Formula	Space group	Functional	n(E ⊥ c) at 589 nm
Be₇SiN₆	P3̄m1	ML-r2SCAN shifted to the HSE06 gap	2.1
ScCdKCl₆	P3̄1c	ML-r2SCAN shifted to the HSE06 gap with spin–orbit coupling	1.8
PtBi₂CaO₆	R3	ML-r2SCAN shifted to the HSE06 gap	2.6
KCs₂As₂Cl₉	R3	ML-r2SCAN+rVV10 shifted to the HSE06 gap	2.1